crystal & space group & functional & ideal solar cell efficiency η (thickness L = 0.5 μm, direct absorption) [%] \\
\hline
C$_{16}$H$_{14}$Cl$_2$N$_2$ & P$\bar{1}$, #2 & ML-r²SCAN+rVV10 shifted to the HSE06 gap & 0.1 \\